Machine-learning estimates, not calculations

Task: estimate the estimated HSE result for a zirconium–lithium defect pair (Zr_Hf–Li_Hf) in ferroelectric orthorhombic hafnium dioxide (remark: shallow levels aren't counted).
Answer: (0/-1) level's depth below the conduction band minimum 4.91 eV